Predictions of a model fitted to DFT for materials that may not exist (not calculations):

Sr9Mn2AlV3O19 (space group Pnma) by ML-r2SCAN+U -> hole mass (along c) 8.4 m_e
K3NiH6NO4 (space group Ama2) by ML-r2SCAN -> hole mass (along c) 12.4 m_e
C4H4AgF4Bi2NbO (space group Cmce) by ML-r2SCAN+rVV10 -> hole mass (along c) 1.22 m_e
K5AgAs2 (space group R-3m) by ML-r2SCAN+rVV10 -> hole mass (along c) 4.2 m_e
Sr6Ca3Be2C8O24 (space group P31m) by ML-r2SCAN+rVV10 -> hole mass (along c) 11.4 m_e
rubidium magnesium chloride (RbMgCl3) (space group P6_3/mmc) by ML-r2SCAN+U+rVV10 -> hole mass (along c) 2.14 m_e
Ti2O3(TeO3) (space group P1) by ML-r2SCAN -> hole mass (along c) 1.93 m_e
K2Np2OsBr16 (space group I4/m) by ML-r2SCAN+rVV10 -> hole mass (along c) 4.5 m_e